aluminum arsenide (110) with an Ir$_{2}$Si overlayer
functional: ML-r2SCAN with HSE06 band edges
remark: this method failed a lab check
n-type Schottky barrier height: 0.84 eV